ML estimates for real and hypothetical materials:

With an ML model of a dielectric-dependent hybrid+SOC, we obtain for BaTiO3/LaScO3 on NdScO3(001) (remark: this method failed a lab check) a hole barrier from the first layer into the second of 0.33 eV.

Calculations on AlZn$_{2}$Au$_{4}$Ag in P4/mmm with ML-r2SCAN+rVV10 yield a bulk modulus of 142 GPa.

Calculations on the W$_{4}$Cr$_{3}$TaSc$_{4}$(211) surface in Imma with ML-RPBE yield an adsorption energy of H by RPBE of -0.91 eV.

Calculations on BiMg$_{4}$CaSrSb$_{3}$ in P3m1 with ML-HSE06 yield a formation energy of -0.84 eV/atom.

With ML-r2SCAN+rVV10, we obtain for a neutral vacancy on the Ag sublattice (V_Ag) in Sn2Ag4RbK3 in Amm2 (silver-rich environment) a formation energy of 0.61 eV.

With ML-r2SCAN+D3, we obtain for melt-quenched amorphous Sb$_{15}$Ge$_{23}$As$_{22}$Se$_{40}$ (remark: a learned potential made the glass) a formation energy of -0.05 eV/atom.

Calculations on an iridium contact to gallium arsenide (001) with ML-r2SCAN yield an interface energy of 1.11 J/m².

Calculations on GaAs0.875P0.125/In0.125Al0.875As0.9375Sb0.0625 on Al0.9375Ga0.0625As(110) with ML-HSE06+SOC (remark: this method failed a lab check) yield a hole barrier from the first layer into the second of 0.24 eV.

With ML-HSE06, we obtain for Na$_{3}$PS$_{4}$ in I-42m an electronic permittivity of 3.59.

Calculations on the (100) surface of BaCaV2S7 in Pnma (from the bulk band edges) with ML-HSE06 yield an ionization energy of 6.07 eV.

With ML-r2SCAN+rVV10, we obtain for melt-quenched amorphous 52SiO$_{2}$–48ZnO (mol%) (remark: a learned potential made the glass) a density of 3.51 g/cm³.

With ML-r2SCAN+rVV10, we obtain for monolayer bismuth telluride in contact with silver(100) a unrelaxed work of separation of 0.82 J/m².

Calculations on Fm-3m HoAs(100) on P212121 Rb2S5(001) with ML-r2SCAN+rVV10 with HSE06 band edges (remark: this method failed a lab check; 4f levels left out) yield an electron barrier of 0.94 eV.

Calculations on lanthanum disilicate (100) [P2$_{1}$/c] contacted by HfRu(110) [Pm-3m] with ML-r2SCAN+rVV10 with HSE06 band edges (remark: this method failed a lab check) yield an electron barrier of 2.50 eV.

With an ML model of the study of adsorption in HSE06 (starting from r2SCAN's structures), we obtain for the Nb$_{2}$Ba$_{3}$O$_{8}$(0001) surface in R-3m an adsorption energy of H2O by HSE06 of -0.64 eV.

Calculations on RuCrSr$_{4}$O$_{8}$ in Cmmm (at 300 K) with ML-r2SCAN+U yield an isotopically pure lattice thermal conductivity of 5.0 W/(m K).